1. K$_2$ScHgPb$_4$F$_{16}$ (space group Cc): ML-r²SCAN predicted energy band gap 1.18 eV
2. Mg$_2$TiNbO$_5$N (space group P1), neutral missing O atom, at the O-rich extreme: ML-r²SCAN energy of formation 6.05 eV
3. Ti$_4$P$_3$ in contact with Si(110): ML-r2SCAN with HSE06 band edges (remark: this method failed a lab check) Φ$_{Bn}$ 0.38 eV
4. Lu$_2$Zn$_2$O$_5$ (space group I-42d): ML-r²SCAN static dielectric constant ε$_0$ 12.9
5. C$_{12}$H$_9$ClAs$_4$Pt (space group C2/c): ML-r2SCAN+rVV10 predicted energy band gap 2.16 eV
6. SrMoO3 (space group Pnma), (111) surface: ML-r²SCAN surface energy γ 1.43 J/m²
7. BaSr$_3$Ag$_8$Se$_8$ (space group P-1): ML-r2SCAN+rVV10 electron effective mass 0.208 m0
8. Zn$_2$MnSnO$_6$ (space group Imma): ML-r2SCAN+U formation energy -1.77 eV/atom
9. Ni$_{76}$Ca$_{11}$Cu$_7$Ti$_6$ glass: ML-r²SCAN (remark: a learned potential made the glass; the modulus is about 15% above a fully relaxed glass's) E-modulus 95 GPa
10. film of monoclinic TaAs$_2$(10-1) on hexagonal CdSe(10-10): ML-r2SCAN+rVV10 with HSE06 band edges (remark: this method failed a lab check) Φ$_{Bn}$ 0.35 eV
11. amorphous Te$_{67}$Si$_{25}$Se$_8$: ML-r2SCAN+rVV10 (remark: a learned potential made the glass) volumetric mass density 4.58 g/cm^3
12. Cs$_3$SnV$_2$F$_9$ (space group P-3m1): ML-r2SCAN+U predicted energy band gap 2.04 eV
13. Ca2Ni(OH)6 (space group P21/c): ML-r2SCAN+U, with HSE06's ε∞ static dielectric constant ε$_0$ 11.5
14. Cu$_2$AlC(10-10) slab (space group P6$_3$/mmc): ML-r²SCAN fluorine adsorption energy calculated with the r²SCAN functional -1.73 eV
15. CsBa2Fe2F11 (space group I4/mmm), (001) surface, from the bulk band edges: ML-r²SCAN E$_{vac}$ − E$_{VBM}$ 7.18 eV
16. Ba4SnGe3N7 (space group Pm): ML-r²SCAN Tr(κ$_L$)/3 of the isotopically pure material at 300 K (BTE, r2SCAN functional) 1.78 W/(m·K)
17. amorphous Te$_{43}$Ge$_{32}$Sb$_{25}$: ML-r2SCAN with HSE06's shift (remark: a learned potential made the glass; this method failed a lab check) predicted Tauc optical gap 0.37 eV
18. Ba2Y3Sn4 (space group P21/c): ML-r²SCAN formation energy -0.86 eV/atom
19. Fm-3m BaO(100) on C2/m Ga2O3(100): ML-r2SCAN+rVV10 with HSE06 band edges valence band lineup (BaO measured from Ga$_2$O$_3$) 1.79 eV
20. In$_{0.5625}$Ga$_{0.4375}$P/Al$_{0.1875}$Ga$_{0.8125}$As$_{0.625}$P$_{0.375}$ heterojunction, pseudomorphic on GaAs(001): ML-HSE06+SOC (remark: this method failed a lab check) valence band lineup (In$_{0.5625}$Ga$_{0.4375}$P measured from Al$_{0.1875}$Ga$_{0.8125}$As$_{0.625}$P$_{0.375}$) -0.23 eV
21. Tl$_3$SbS$_3$(100) slab (space group I4$_1$/amd): ML-r2SCAN+rVV10 surface energy γ 0.28 J/m²
22. Hf$_2$Ir$_3$Pt$_3$(100) slab (space group Pmmm): ML-r²SCAN electron work function 4.90 eV
23. Al$_2$Ni$_3$As$_3$RhO$_{12}$ (space group R3m): ML-r2SCAN+rVV10 predicted energy band gap 1.75 eV
24. Nb$_5$GaSi$_2$ (space group R-3), neutral missing Ga atom, at the Ga-rich extreme: ML-r²SCAN energy of formation 3.34 eV
25. ScTlI (space group P-3m1): ML-PBEsol+SOC bulk resistivity at room temperature 112 micro-ohm cm
26. Gd4N2SeS2 (space group C2/m): ML-r²SCAN optical dielectric constant 6.50
27. amorphous ZnO-SnO$_2$-HfO$_2$ (molar ratio 50:41:9): ML-r2SCAN+rVV10 (remark: a learned potential made the glass) E-modulus 118 GPa
28. AgBa$_2$AlS$_4$ (space group I-4): ML-r²SCAN modulus of rigidity 19.0 GPa
29. GdTiO$_3$ (space group Pnma): ML-r2SCAN+U orientation-averaged linear expansion coefficient α(300 K) 8.3 10⁻⁶/K
30. K2TlGdI6 (space group P21/c), (010) surface: ML-r²SCAN E$_{vac}$ − E$_{VBM}$ 6.24 eV
31. Fr$_2$TeO(O$_2$)F$_4$ (space group P1): ML-r2SCAN+rVV10 B$_0$ 21.4 GPa
32. Sr$_{24}$Nb$_{15}$TeO$_{64}$ (space group R3m): ML-r²SCAN electron effective mass 7.6 m0